Approximate values from a learned model for possibly hypothetical materials (not simulated directly).

Calculations on Sr2YPt2Al7 [R-3m] with ML-r²SCAN yield an imaginary part of the interband dielectric function at 5 eV of 6.68.
With ML-r²SCAN, we obtain for Ti2MoRh [P4/mmm] an imaginary part of the interband dielectric function at 5 eV of 12.6.
With ML-r²SCAN, we obtain for MgTiPtGa [F-43m] an imaginary part of the interband dielectric function at 5 eV of 11.7.
With ML-r²SCAN, we obtain for YSc2Ag2 [Cmcm] an imaginary part of the interband dielectric function at 5 eV of 5.14.